# Approximate values from a learned model for materials that may not exist (not calculations)

ML-r2SCAN+rVV10 run on Co(0001)–1L-GeS interface finished: energy per unit area to separate the interface into unrelaxed slabs = 2.5 J/m²
ML-r2SCAN+rVV10 run on Sb(011̄2)–1L-MoSi₂N₄ interface finished: energy per unit area to separate the interface into unrelaxed slabs = 0.3 J/m²
ML-r2SCAN+rVV10 run on Au(100)–1L-BiOCl interface finished: energy per unit area to separate the interface into unrelaxed slabs = 0.4 J/m²
ML-r2SCAN+rVV10 run on MoSi₂(110)–1L-GaS interface finished: energy per unit area to separate the interface into unrelaxed slabs = 0.6 J/m²
ML-r2SCAN+rVV10 run on ZrSiS–1L-PtTe₂ interface finished: energy per unit area to separate the interface into unrelaxed slabs = 0.3 J/m²
ML-r2SCAN+rVV10 run on Ti₃C₂Cl₂–1L-Sb₂Te₃ interface finished: energy per unit area to separate the interface into unrelaxed slabs = 0.2 J/m²
ML-r2SCAN+rVV10 run on NiTe₂–1L-GaTe interface finished: energy per unit area to separate the interface into unrelaxed slabs = 0.3 J/m²
ML-r2SCAN+rVV10 run on Pt(111)–1L-SnO interface finished: energy per unit area to separate the interface into unrelaxed slabs = 2.4 J/m²
ML-r2SCAN+rVV10 run on TaC(100)–1L-WSSe (Se side down) interface finished: energy per unit area to separate the interface into unrelaxed slabs = 0.5 J/m²
ML-r2SCAN+rVV10 run on As(011̄2)–1L-BiOBr interface finished: energy per unit area to separate the interface into unrelaxed slabs = 0.3 J/m²
ML-r2SCAN+rVV10 run on monolayer SnS on Rh(110) finished: energy per unit area to separate the interface into unrelaxed slabs = 3.7 J/m²
ML-r2SCAN+rVV10 run on monolayer GaTe on ZrSiSe finished: energy per unit area to separate the interface into unrelaxed slabs = 0.3 J/m²
ML-r2SCAN+rVV10 run on TiN(100)–1L-WSi₂N₄ interface finished: energy per unit area to separate the interface into unrelaxed slabs = 0.5 J/m²
ML-r2SCAN+rVV10 run on ZrTe₂–1L-MoSe₂ interface finished: energy per unit area to separate the interface into unrelaxed slabs = 0.3 J/m²
ML-r2SCAN+rVV10 run on TiTe₂–1L-MoSe₂ interface finished: energy per unit area to separate the interface into unrelaxed slabs = 0.3 J/m²
ML-r2SCAN+rVV10 run on monolayer ZrSe3 on Ni(111) finished: energy per unit area to separate the interface into unrelaxed slabs = 1.9 J/m²
ML-r2SCAN+rVV10 run on NbN(100)–1L-SnS interface finished: energy per unit area to separate the interface into unrelaxed slabs = 1.6 J/m²
ML-r2SCAN+rVV10 run on monolayer PtSe2 on TiSe2 finished: energy per unit area to separate the interface into unrelaxed slabs = 0.3 J/m²
ML-r2SCAN+rVV10 run on Y(101̄0)–1L-arsenene interface finished: energy per unit area to separate the interface into unrelaxed slabs = 5.0 J/m²
ML-r2SCAN+rVV10 run on monolayer antimonene on Mo(111) finished: energy per unit area to separate the interface into unrelaxed slabs = 4.1 J/m²
ML-r2SCAN+rVV10 run on Ti₃C₂Cl₂–1L-SnO interface finished: energy per unit area to separate the interface into unrelaxed slabs = 0.2 J/m²
ML-r2SCAN+rVV10 run on monolayer WSSe (S side down) on Pd(111) finished: energy per unit area to separate the interface into unrelaxed slabs = 1.3 J/m²
ML-r2SCAN+rVV10 run on TiTe₂–1L-SnO interface finished: energy per unit area to separate the interface into unrelaxed slabs = 0.2 J/m²